ML estimates for possibly hypothetical materials (not calculations).

When Sc2Ti2SiO9 [C2/c] is calculated with ML-r²SCAN, the electron effective mass is 3 m_e.